compound & space group & case & theory & result \\
\hline
Ga6(BO3)5F3 & P63/m & 300 K & ML-r²SCAN & tunnelling percent of conductivity 8.7 \\
BaHo2S4 & Pnma & - & ML-r²SCAN+rVV10 & elastic constant (C44) 40.3 GPa \\
NbPd12Ta3 & P4/mmm & - & ML-r²SCAN & interband ε2 (3 eV) 24.8 \\
(001) CaSe2 surface & I4/mmm & - & ML-r²SCAN & tensile surface stress averaged over directions 0.48 N/m \\
InSbO4 & Pnc2 & - & ML-r²SCAN & ionic permittivity 6.8 \\
NbInAs & Pnma & - & ML-r²SCAN & formation energy with spin-orbit coupling -0.35 eV/atom \\
LaY15O24 & C2 & - & ML-r²SCAN shifted to the HSE06 gap & birefringence at long wavelengths 0.0017 \\
Ti4Mo2Sb3C3 & P212121 & - & ML-r²SCAN & cohesive energy 5.64 eV/atom \\
Sc4Tb2ZnMg & P3m1 & - & ML-r²SCAN & interband ε2 (0.75 eV) 40.6 \\
Fe4Pd15Ag & P4/mmm & - & ML-r²SCAN & lowest plasma frequency 4.72 eV \\
YAsO3 & C2/c & P_i center & ML-r²SCAN, against HSE06's band edges & defect's deepest level, from the nearer band edge 2.48 eV \\
Pr2Pd2Zn & P4/mbm & - & ML-r²SCAN & interband ε2 (5 eV) 6.27 \\
Y(OH)2Cl & P21/m & - & ML-r²SCAN+rVV10 & vibrational free energy (600 K) 39 meV/atom \\
La2AuSn8 & P4/mmm & - & ML-r²SCAN & interband ε2 (5 eV) 5.52 \\
ScRuP & P4/nmm & - & ML-r²SCAN & interband ε2 (0.5 eV) 23.0 \\
CaPt4Ga2 & P42/mnm & - & ML-r²SCAN & formation energy with spin-orbit coupling -0.79 eV/atom \\